Approximate values from a learned model for known or invented materials

| crystal | space group | method | hole Fröhlich parameter αh |
|---|---|---|---|
| CsLu3F10 | Fm-3m | ML-r2SCAN | 16.1 |
| CuBrF | P4/nmm, No. 129 | ML-r²SCAN+rVV10 and r²SCAN | 2.41 |
| YZrCd3AgSe7 | Pmm2, No. 25 | ML-r²SCAN+rVV10 and r²SCAN | 1.48 |
| YMoO3 | C2, No. 5 | ML-r2SCAN | 4.1 |
| Cu2CoS3 | Cc, No. 9 | ML-r2SCAN | 0.273 |
| Ca3Ge2B6O16 | P-1, No. 2 | ML-r2SCAN | 9.3 |
| NaLi2AsO4 | Pmn21 | ML-r2SCAN | 6.9 |
| In4Ag4Te6SeS | P312, No. 149 | ML-r²SCAN+rVV10 and r²SCAN | 0.53 |
| Ruddlesden–Popper Li2La2Ti3O10 | - | ML-r2SCAN | 5.0 |
| NaTa2Zn3O6F5 | P-43m | ML-r2SCAN | 6.0 |
| Ge2PtF6 | C2/c | ML-r2SCAN | 8.7 |
| K2PbP2O7 | P-1, No. 2 | ML-r2SCAN | 10.9 |
| CdZnSn2As4 | I-4, No. 82 | ML-r2SCAN | 0.118 |
| Tm(OH)2Cl | Pnma | ML-r2SCAN | 4.5 |
| Ba3Zn3In2F18 | P212121 | ML-r2SCAN | 22.9 |
| CaAg2SnO4 | I-42m, No. 121 | ML-r²SCAN+rVV10 and r²SCAN | 2.80 |